# Learned estimates of DFT results for materials that may not exist (not first-principles results)

With ML-r2SCAN, we obtain for PbCu2SeS2 (space group Cmc21) a total DOS at the Fermi energy of 0.476 per eV per atom.
Calculations on Zr4In3Al (space group P4/mmm) with ML-r2SCAN yield a total DOS at the Fermi energy of 0.62 per eV per atom.
Calculations on Sc2Al3Si3 (space group Pmmm) with ML-r2SCAN yield a total DOS at the Fermi energy of 0.403 per eV per atom.
With ML-LDA, we obtain for SnIr3H2 (space group Cmmm) a total DOS at the Fermi energy of 0.376 per eV per atom.
With ML-r2SCAN, we obtain for Sr2CdInCu2P4 (space group P3) a total DOS at the Fermi energy of 0.262 per eV per atom.
Calculations on Ti6InSe (space group P-6m2) with ML-r2SCAN yield a total DOS at the Fermi energy of 0.71 per eV per atom.
Calculations on HfGeIn (space group P-62m) with ML-r2SCAN yield a total DOS at the Fermi energy of 0.442 per eV per atom.
Calculations on Ir2Sn13 (space group P-1) with ML-r2SCAN yield a total DOS at the Fermi energy of 0.372 per eV per atom.